Crystal & Functional & Interfacial energy γ [J/m^2] \\
\hline
PtSn on diamond(111) & ML-r2SCAN & 4.07 \\
strontium contact to aluminum nitride (000-1) & ML-r2SCAN & 1.36 \\
MgB2 on SiGe(110) & ML-r2SCAN & 0.91 \\
vanadium phosphide contact to aluminum antimonide (001) & ML-r2SCAN & 1.44 \\
Rh3Se8 on H-terminated diamond(111) & ML-r2SCAN & -0.10 \\
TiSi on CdS(10-10) & ML-r2SCAN & 0.22 \\
TaIr3 contact to β-Ga2O3(100) & ML-r2SCAN & 2.16 \\
RhIn contact to InGaAs2(001) & ML-r2SCAN & 0.83 \\
ZrGa2 contact to silicon(110), with Ga segregated at the interface & ML-r2SCAN & 0.83 \\
VFe contact to 4H-SiC(0001) & ML-r2SCAN & 2.86 \\
MoP on CdZnTe2(110) & ML-r2SCAN & 1.40 \\
iridium monosilicide contact to diamond(001) & ML-r2SCAN & 3.97 \\
Hf3Rh5 on InAlAs2(110) & ML-r2SCAN & 0.76 \\
Hf2Si on CdTe(110) & ML-r2SCAN & 0.91 \\
hafnium nitride contact to c-BN(110) & ML-r2SCAN & 3.37 \\
Ti4P3 contact to c-BN(001) & ML-r2SCAN & 3.31 \\
RhBi2 contact to silicon(001), with Sc segregated at the interface & ML-r2SCAN & 0.05 \\
MoB on CdS(000-1) & ML-r2SCAN & 1.57 \\
palladium monosilicide contact to β-Ga2O3(010) & ML-r2SCAN & 0.76 \\
Ta2AlC contact to gallium arsenide (001) & ML-r2SCAN & 0.70 \\
lanthanum contact to indium phosphide (110) & ML-r2SCAN & -3.82 \\
calcium monosilicide contact to gallium arsenide (110) & ML-r2SCAN & -0.55 \\
V3Rh contact to SiGe(110) & ML-r2SCAN & 0.51 \\
calcium monosilicide contact to F-terminated diamond(110) & ML-r2SCAN & -5.06 \\